Sr0.5Pb0.5Zr0.25Hf0.75O3–PbSnO3 heterointerface, pseudomorphic on LaInO3(001)
functional: an ML model of a dielectric-dependent hybrid+SOC
remark: this method failed a lab check
valence-band edge of Sr0.5Pb0.5Zr0.25Hf0.75O3 above that of PbSnO3: 0.28 eV

SiO2(001) (P43212) covered by Li2S(111)
functional: ML-r²SCAN+rVV10 with HSE06 band edges
valence-band edge of Li2S above that of SiO2: 2.84 eV

Hf deposited on AlGaN2(000-1)
functional: ML-r²SCAN
γ_int: -2.82 J/m2

TaB2(10-12)/Sn(100) stack
functional: ML-r²SCAN+rVV10
remark: this method failed a lab check
work of separation: 2.55 J/m2

MnZnGaBiW (P4mm)
functional: ML-r²SCAN
enthalpy of formation: 0.14 eV atom⁻¹

LiCo2 (Fd-3m, cubic)
functional: ML-r²SCAN
bulk elastic modulus: 108 GPa

Na2SiP2 (Ibam, orthorhombic)
functional: ML-r²SCAN
m_e*: 0.68 mₑ

Hf0.8Al0.2O1.38N0.35 in contact with GaN
functional: ML-r²SCAN with hybrid band edges
remark: a learned potential made the glass; this method failed a lab check
electron injection barrier: 1.45 eV

(101)-oriented Hf4ZnTi11 surface (P4mm, tetragonal)
functional: ML-r²SCAN
specific surface energy: 1.98 J/m2

Hf3VCrGe4 (Cm), (001) surface
functional: ML-r²SCAN
specific surface energy: 1.56 J/m2

HfSiO4 covered by PdTi
functional: ML-r²SCAN
remark: a learned potential made the glass
work per unit area to separate the interface without relaxation: 1.97 J/m2

SiO2 covered by largely disordered LaSr
functional: ML-r²SCAN
remark: a learned potential made the glass
work per unit area to separate the interface without relaxation: 3.54 J/m2